Properties predicted by machine learning for materials that may not exist (not simulated directly).

When Pd2Ga3ZnAl6 (C2/m, No. 12) is calculated with ML-r2SCAN meta-GGA, the shear modulus of elasticity is 34.7 GPa.

When Ba3Rh2S6O18 (R-3c, No. 167) is calculated with ML-r2SCAN meta-GGA, the hole mass is 11.0 mₑ.

We ran ML-r2SCAN+rVV10 on CdZnHf2Se5 (P63mc, No. 186) and found that its shear modulus of elasticity is 21.8 GPa.

When ZnTb2Ge2(201) (P4/mbm, No. 127) is calculated with ML-r2SCAN meta-GGA, the electron work function is 3.77 eV.

When Ca3Pt on amorphous SiO2 is calculated with ML-r2SCAN meta-GGA (remark: a learned potential made the glass; this method failed a lab check), the metal gate effective work function is 2.96 eV.

We ran ML-r2SCAN meta-GGA on the (01-1) face of magnesium molybdate (MgMoO4) (P-1, No. 2) and found that its VBM depth below vacuum is 7.52 eV.

We ran ML-r2SCAN+rVV10 on Y(0001) on ZrO2(101) (tetragonal zirconia structure) (remark: this method failed a lab check) and found that its W_sep is 2.15 J/m2.

We ran ML-r2SCAN meta-GGA on Mg6SrSi2 (C222, No. 21) and found that its Drude plasma energy ħΩ_p is 3.89 eV.